Estimated by a model fitted to DFT

Substitutional Mo on the C site paired with the P_Si substitutional defect at nearest-neighbour distance in 4H-SiC was studied in ML-HSE06 (remark: shallow levels aren't counted), where its thermodynamic 0/-1 level above the valence band equals 3.13 eV.
The F_S-Ga_Mo complex in 2H-MoS2 was studied in ML-predicted HSE06, where its binding energy (Fermi level at mid-gap) equals 1.6 eV.
Within surrogate HSE06, a Sn_Al substitution beside an In_Al substitution in wurtzite AlN is found to have a neutral complex dissociation energy of 0.03 eV.
Be substituting Hf and migrating via a Hf vacancy carrying total charge -6 in HfO2 (monoclinic) was studied in ML-predicted r2SCAN, where its long-range migration barrier equals 1.85 eV.
Substitutional As on the Ga site immediately neighbouring Be occupying one Ga site in wurtzite GaN was studied in surrogate HSE06, where its binding energy (positive if they attract) (Fermi level at the conduction band's bottom) equals 0.21 eV.
Within surrogate HSE06, substitutional As on the O sublattice next to a missing Ga atom in β-Ga2O3 in C2/m (remark: shallow levels aren't counted) is found to have a +5/+4 level, VBM-referenced of 0.9 eV.
Within estimated r2SCAN, Re in interstitial configuration carrying total charge +3 in bixbyite In2O3 is found to have an energy barrier for diffusion (excluding formation) of 1.81 eV.
Within ML-predicted HSE06, a complex of Lu in place of one Ge atom and a vacancy on the O site in rutile GeO2 (remark: shallow levels aren't counted) is found to have a position of the +2/+1 level above the VBM of 0.03 eV.
Within ML-estimated HSE06, a B atom occupying a Sc site paired with Be at a Sc site in cubic Sc2O3 is found to have an energy lowering upon pairing, B_Sc(+1) + Be_Sc(+1) → B_Sc–Be_Sc(+2) of 1.04 eV.
Li at a site normally held by Zn adjacent to As at a site normally held by O in B4 ZnO was studied in estimated HSE06, where its equilibrium binding energy at the valence band's top equals 4.04 eV.
Within ML-estimated HSE06, a complex of a missing zirconium atom and interstitial lithium in monoclinic ZrO2 is found to have a pair binding energy (v_Zr(-4) + Li_i(+1) → v_Zr–Li_i(-3)) of 3.14 eV.
Hf on Si's site next to Na on Si's site in quartz (SiO2) in P3221 was studied in ML-estimated HSE06 (remark: shallow levels aren't counted), where its (+1/0) level measured from the valence band maximum equals 1.58 eV.
Lanthanum substituting for indium beside a silver atom occupying an indium site in zinc-blende InP was studied in surrogate HSE06, where its binding energy (attraction positive) for Ag_In(0) + La_In(0) → Ag_In–La_In(0) equals 0.16 eV.
Within ML-HSE06, a single F atom replacing O and the Ni_i defect side by side in MgO in Fm-3m is found to have a binding energy associated with F_O(+1) + Ni_i(+2) → F_O–Ni_i(+3) of -0.95 eV.
One Sb atom in place of a host Ge atom immediately neighbouring one N atom in an interstitial position in diamond-cubic Ge in Fd-3m was studied in surrogate HSE06 (remark: shallow levels aren't counted), where its thermodynamic charge transition level (+1/0) from the valence band equals 0.19 eV.
A complex of the C-on-Si substitution and the Fe_i defect at nearest-neighbour separation in beta-Si3N4 in P63/m was studied in ML-estimated HSE06, where its fixed-charge binding energy (q = +1) equals 1.28 eV.